Sr3CaSi4As8 (space group P2/m, #10), (001) surface / an ML model of the study of adsorption in HSE06+D4 (starting from r2SCAN's structures) / adsorption energy of oxygen from HSE06 with the D4 dispersion correction -0.36 eV
CaLaTiWO6 (space group Pc, #7) / ML-r2SCAN+U, with HSE06's ε∞ / ε_s 28.7
NbMg (space group P4/nmm) / ML-r2SCAN, from the Fermi surface / mean intraband plasma frequency 4.84 eV
Rh3Ba in contact with ZrO2 / ML-r2SCAN (remark: a learned potential made the glass; this method failed a lab check) / EWF 3.68 eV